This document contains no calculations or measurements, only machine-learned estimates of what each named method would give. Some random noise has been added.

We consider the Co_i defect at the interface between Ir and Si(110) (remark: an idealized interface), for which the ML-r2SCAN minimum segregation energy (interface minus semiconductor interior, at the most favourable site) is -2.2 eV.
The entry for substitutional Re on the In site next to Na substituting for Ga in InGaAs2 (P-4m2) records the ML-HSE06 binding energy (separated minus paired, all defects neutral) as about 1.1 eV.
The ML-r2SCAN data give the segregation energy (negative when the best interface site is more stable than a site inside the semiconductor) for the amorphous Ho0.7Si0.3O1.41N0.16/Ge(001) interface with one B atom in an interstitial position (remark: an idealized interface; a learned potential made the glass) as -3.8 eV.
Note that the ML-HSE06 pair binding energy (energy of the isolated neutral defects minus that of the neutral pair) for CaF2 (Fm-3m) with a single Te atom replacing F sitting right next to substitutional Se on the F site is about 1.8 eV.
We report the ML-r2SCAN segregation energy (energy change on moving the dopant from inside the semiconductor to its most stable interface site) for an interface between Ni5Ga3 and Si(111) containing an interstitial Al atom (remark: an idealized interface) as -2.5 eV.
Note on the TiAl(101)/ZrO2(210) (polar orthorhombic hafnia structure) stack with 7.8e14 atoms/cm² of H between the layers (remark: not checked against measurements): relaxed adhesion energy (work per area to split the interface, minimized over which surface keeps the impurity) with ML-r2SCAN is 1.10 J/m².
For a system consisting of a vacancy whose nearest neighbours include three Sn and one Be in Ge (Fd-3m), the ML-HSE06 total association energy (energy released when the vacancy and all dopants come together, all species neutral) is 2.68 eV.
The ML-r2SCAN result for the energy of segregation (dopant at the optimal interface site minus dopant in the semiconductor) of ScSb on Ge(001) with a single Au interstitial at the interface (remark: an idealized interface) is -2.44 eV.
The relaxed work of adhesion obtained with ML-r2SCAN for the interface between Au(001) and TiSi(110) (FeB structure) containing S at an areal density of 10.8 nm^-2 (remark: not checked against measurements) is about 0.3 J/m².
Density functional theory with ML-HSE06 puts the pair binding energy for one Y atom in place of a host In atom and one Re atom in place of a host In atom on neighbouring sites in bixbyite In2O3 (remark: all defects neutral) at 0.4 eV.
Within the ML-r2SCAN approximation, the work of separation after relaxation for W(110) on TaN(001) (rock salt structure) with B at 8.3 atoms per nm² where the two meet (remark: not checked against measurements) takes the value 3.2 J/m².
The dopant segregation energy (positive if the dopant prefers the semiconductor interior to every interface site) that ML-r2SCAN assigns to a single Cr interstitial at the interface of Si(001) with an overlayer of ZrW2 (remark: an idealized interface) is -2.37 eV.
Modelling the nearest-neighbour pair of Ag at an interstitial site and N on the As sublattice in BAs with ML-HSE06, one finds that the pair binding energy (neutral charge states, negative if unbound) is 3.1 eV.
Result for an extra W atom between lattice sites bound to the vacancy-centred Sb4V cluster in silicon (remark: all defects neutral), ML-HSE06 level, interstitial trapping energy: 1.4 eV.
